Wherever a method is named below, the value is a machine-learned estimate of what it would give, not a calculation or measurement. Some random noise has been added.

Estimated complex binding energy (sum of the two neutral formation energies minus that of the neutral pair) for Sr on the Si sublattice immediately neighbouring one Pt atom in place of a host Si atom in Si (Fd-3m) (surrogate HSE06): about 1.6 eV.
When Pt at an interstitial site held at the dopant-decorated vacancy BeV in silicon (remark: all defects neutral) is treated with surrogate HSE06, the binding energy of the added interstitial is 4.7 eV.
Checked the surrogate HSE06 pair binding energy for an extra Pt atom between lattice sites next to Zr on the Ge sublattice in Ge (remark: all defects neutral) and got about 2.6 eV.
Our surrogate HSE06 estimate of the pair binding energy for a pair of adjacent defects in germanium comprising a single O interstitial and Mo at an interstitial site (remark: all defects neutral) is about 0.6 eV.
Method: surrogate HSE06; property: defect-pair binding energy (all species neutral, positive for attraction); structure: Si (Fd-3m) with a substitutional Mo atom sitting right next to interstitial C; value: 2.52 eV.
For reference, the surrogate HSE06 defect binding energy (pair and separate parts all uncharged, positive means bound) for Sr occupying one Ge site and a single Ru interstitial side by side in Ge (Fd-3m) is 2.4 eV.
At the surrogate HSE06 level, the pair binding strength (energy by which the neutral pair lies below its separate neutral constituents) for silicon with an extra Ru atom between lattice sites sitting right next to substitutional Cr is 2.3 eV.
Going by surrogate HSE06, the incremental interstitial binding energy for the complex formed when one Hf atom in an interstitial position joins a vacancy decorated with two P on adjacent substitutional sites in germanium (remark: all defects neutral) should be about 3.4 eV.
If surrogate HSE06 is used for a monovacancy with two Al and one In substituted in its first shell in germanium, the resulting overall cluster binding energy (all species neutral, positive when more stable than the fully separated parts) is 2.29 eV.
Q: What is the surrogate HSE06 interstitial binding energy (relative to the existing neutral cluster and a distant neutral interstitial, positive if bound) for an extra Fe atom between lattice sites held at a cluster of one Se substituted next to a vacancy in germanium? A: 3.28 eV.
